At the ML-r²SCAN+rVV10 level, monoclinic Sc24H32N4O6 [C2/c] shows a predicted E_gap of 0.00 eV.
At the ML-r²SCAN+rVV10 level, C18H20Ca2I2N2O4Se2 [P-1] shows a predicted E_gap of 2.89 eV.